Formula & Space group & System & Functional & Remark & Result \\
\hline
AuPt on top of HfO$_2$ & - & - & ML-r²SCAN & a learned potential made the glass & unrelaxed W$_{ad}$ 1.0 J m⁻² \\
In$_{0.0625}$Al$_{0.9375}$As$_{0.4375}$P$_{0.5625}$/In$_{0.1875}$Al$_{0.8125}$As$_{0.75}$Sb$_{0.25}$ interface grown on GaSb(001) & - & - & ML-HSE06 + spin-orbit coupling & this method failed a lab check & conduction-band edge of In$_{0.1875}$Al$_{0.8125}$As$_{0.75}$Sb$_{0.25}$ above that of In$_{0.0625}$Al$_{0.9375}$As$_{0.4375}$P$_{0.5625}$ 0.4 eV \\
71.4SiO$_2$·18.7MgO·9.9Y$_2$O$_3$ glass & - & - & ML-r²SCAN & a learned potential made the glass & estimated bandgap energy with band tails included 4.6 eV \\
Ag & P6$_3$/mmc & dilute limit of Se doping & ML-r²SCAN & - & impurity solution energy relative to its pure element 0.1 eV \\
interface between PdSi and AlN(000-1) & - & - & ML-r2SCAN with HSE06 band edges & this method failed a lab check & Φ$_{Bn}$ 2.3 eV \\
Tl$_2$MnF$_5$ & C2/c & - & ML-r2SCAN+U and HSE06 & - & ε(0) 16 \\
La6Zn2AgSb4P8 & P-4m2 & (100) surface & ML-r2SCAN+rVV10 & - & surface energy γ 1.0 J m⁻² \\
Ba$_3$AgAu & Pnma & (013) surface & ML-r²SCAN & - & work function φ 2.4 eV \\
BaPt2GaGe & I4mm & - & ML-r²SCAN & - & estimated bandgap energy 0.0 eV \\
Y$_4$CdGa$_3$ & Imm2 & (152) surface & an ML model of the study of adsorption in HSE06 (starting from r2SCAN's structures) & - & DFT-HSE06 adsorption energy of atomic fluorine -2.8 eV \\
CaTiO$_3$(001) with an Al$_3$Sc(111) overlayer & - & - & ML-r2SCAN+rVV10 & this method failed a lab check & ideal work of separation 1.4 J m⁻² \\
SrLaAgTeS$_2$ & Cmcm & - & ML-r2SCAN and r2SCAN+rVV10 & - & clamped-ion dielectric permittivity ε(∞) 6.1 \\